# Machine-learning estimates (not simulated directly)

amorphous Sn27Te73; ML-r2SCAN+rVV10 (remark: a learned potential made the glass); density ρ: 5.96 g cm⁻³
amorphous Zn77Ga15Sn8 oxide; ML-r2SCAN+rVV10 (remark: a learned potential made the glass); density ρ: 5.63 g cm⁻³
Fe63Zr11C26 metallic glass; ML-r²SCAN (remark: a learned potential made the glass); density ρ: 7.11 g cm⁻³
amorphous Te94Hf6 oxynitride with 83% N; ML-r2SCAN+rVV10 (remark: a learned potential made the glass); density ρ: 5.15 g cm⁻³
a-Y0.39Hf0.38Al0.23O1.293N0.265; ML-r2SCAN+rVV10 (remark: a learned potential made the glass); density ρ: 6.61 g cm⁻³
amorphous Ta57Pb23Ti20 oxide; ML-r2SCAN+rVV10 (remark: a learned potential made the glass); density ρ: 7.27 g cm⁻³
Fe68Zr9B23 metallic glass; ML-r²SCAN (remark: a learned potential made the glass); density ρ: 7.18 g cm⁻³
amorphous S42Si15Te20Se23; ML-r2SCAN+rVV10 (remark: a learned potential made the glass); density ρ: 3.40 g cm⁻³
amorphous Te54Ge33Nb8Ti5 oxide; ML-r2SCAN+rVV10 (remark: a learned potential made the glass); density ρ: 4.99 g cm⁻³
a-Si0.75Zn0.17Nb0.08O0.974N0.597; ML-r2SCAN+rVV10 (remark: a learned potential made the glass); density ρ: 3.22 g cm⁻³
amorphous Al32Te68; ML-r2SCAN+rVV10 (remark: a learned potential made the glass); density ρ: 4.81 g cm⁻³
a-Ni17Ta16Sc12P55; ML-r²SCAN (remark: a learned potential made the glass); density ρ: 6.52 g cm⁻³
amorphous 69HfO2·24SiO2·4TiO2·3ZrO2; ML-r2SCAN+rVV10 (remark: a learned potential made the glass); density ρ: 7.33 g cm⁻³
amorphous 40.8Al2O3·31SrO·28.2TiO2; ML-r2SCAN+rVV10 (remark: a learned potential made the glass); density ρ: 3.53 g cm⁻³
amorphous 76MgO·24ZrO2; ML-r2SCAN+rVV10 (remark: a learned potential made the glass); density ρ: 3.78 g cm⁻³
a-Ge41Sb24Se35; ML-r2SCAN+rVV10 (remark: a learned potential made the glass); density ρ: 5.20 g cm⁻³